Approximate values: calculated results with some random noise added.

What does approximate r2SCAN (VASP, relaxed) give for the shift of the electron barrier of Sn substituting for Si in atomic layer 2 of the interface between amorphous Ti<sub>0.62</sub>Si<sub>0.38</sub> and Si (site 3, coordinated by 1 Ti and 4 Si, sample 1)? 0.04 eV.
System: substitutional B on Ge site 3, coordinated by 3 Ti, 1 Ge and 1 Si, in atomic layer 1 of the Si<sub>0.5</sub>Ge<sub>0.5</sub>/amorphous Ti<sub>0.50</sub>(Si,Ge)0.50 interface (sample 13); functional: approximate HSE06 with spin–orbit coupling; shift of the electron barrier: about 0.22 eV.
For a system consisting of the Sn impurity occupying Si site 10 in the amorphous Ti<sub>0.50</sub>Si<sub>0.50</sub> contact film on Si (sample 14, neighbouring atoms: 6 Ti and 3 Si), the approximate r2SCAN (VASP, relaxed) shift of the electron barrier is about -0.07 eV.
The approximate r2SCAN (VASP, relaxed, k points: 4) number for the shift of the electron barrier of the Se impurity occupying Si site 13 in the amorphous Ti<sub>0.50</sub>Si<sub>0.50</sub> contact film on Si (sample 8, neighbouring atoms: 6 Ti and 1 Si) is 0.10 eV.
System: indium replacing silicon at site 1 (surrounded by 2 Ge and 2 Si) in atomic layer 3 of sample 3 of an amorphous Ti<sub>0.50</sub>(Si,Ge)0.50 contact on Si<sub>0.5</sub>Ge<sub>0.5</sub>; functional: approximate r2SCAN (VASP, relaxed); shift of the electron barrier: about 0.02 eV.
For a system consisting of the P impurity occupying Si site 5 in layer 1 of an amorphous Ti<sub>0.50</sub>Si<sub>0.50</sub> contact to Si (1 Ti and 4 Si neighbors, wide sample 6), the approximate HSE06 with spin–orbit coupling shift of the electron barrier is about 0.00 eV.
When substitutional S at the Ge site with 5 Ti and 1 Ge neighbours (site 15) on the amorphous side of the a-Ti<sub>0.50</sub>(Si,Ge)0.50/Si<sub>0.5</sub>Ge<sub>0.5</sub> interface (wide sample 7) is treated with approximate r2SCAN (VASP, relaxed), the shift of the electron barrier is about 0.0 eV.
We consider As for Si in plane 5 (site 1, with 4 Si as neighbours) at a contact of amorphous Ti0.50Si0.50 on Si, sample 11, for which the approximate r2SCAN (VASP, relaxed) shift of the electron barrier is about -0.5 eV.
When the phosphorus dopant replacing silicon at site 8 of atomic plane 5 (coordinated by 4 Si) at the interface between silicon and amorphous Ti<sub>0.50</sub>Si<sub>0.50</sub>, wide sample 1 is treated with approximate r2SCAN (Ansatz, unrelaxed), the shift of the electron barrier is about -0.3 eV.
The approximate r2SCAN (VASP, relaxed, spin orbit: False) value of the shift of the electron barrier for a-Ti<sub>0.50</sub>Si<sub>0.50</sub>/Si (contact sample 15, dopant: In_Si, plane 2, site 1, NN: 4 Si) is about 0.2 eV.
